Approximate values from a learned model for possibly hypothetical materials (not first-principles results).

Im-3m Li(110) on Fm-3m Cu(100), fit 2 by ML-r2SCAN+rVV10 -> CPD -1.3 eV